According to ML-r2SCAN+rVV10 with HSE06 band edges, the single-layer BiOBr/PdBi2 interface (remark: this method failed a lab check) has an electron barrier of -0.44 eV.

According to ML-r2SCAN meta-GGA, Mg2SnGeN4 [Pmn2_1] (at 300 K) has an isotopically pure lattice thermal conductivity of 57 W/(m K).

At the ML-r2SCAN meta-GGA level, a (110)-oriented GaNbO4 surface [Cmcm] shows a surface energy of 0.66 J/m².

According to ML-DD-RSH-CAM, a potassium atom occupying a calcium lattice site in CaHfN2 [P4/nmm] (remark: further charges may be stable) has a transition level above valence band (0/-1) of 0.30 eV.

At the ML model of a learned potential level, amorphous S49Mg40La11 oxynitride with 20% N shows a density of 3.60 g/cm³.

According to ML-HSE06 + SOC, the GaAs0.625Sb0.375/Zn0.5Cd0.5S0.125Se0.4375Te0.4375 heterojunction, strained to GaSb (001) (remark: this method failed a lab check) has an electron barrier from the first layer into the second of 0.36 eV.

At the ML-HSE06 hybrid DFT level, BaLuTa2O3N3 [P1] shows an electronic permittivity of 5.98.

According to ML-r2SCAN+rVV10 with HSE06 band edges, aluminum on the silver site in AgAlTeSe [Cc] (remark: further charges may be stable) has a transition level above valence band (+1/0) of 1.41 eV.

According to ML-r2SCAN with HSE06 band edges, a NbAu2/4H-SiC(0001) Schottky contact (remark: this method failed a lab check) has an electron barrier of 1.51 eV.

According to ML-r2SCAN meta-GGA, Lu3Ta2Ag11Pd3O19 [P4/nmm] has a predicted band gap of 0.00 eV.

According to ML-r2SCAN+rVV10, SrF2(110) deposited on Co2FeGa(110) (remark: this method failed a lab check) has a work of separation of 0.69 J/m².

According to ML-r2SCAN meta-GGA, YbAuGa2 [Cmcm] has a plasma frequency of 4.11 eV.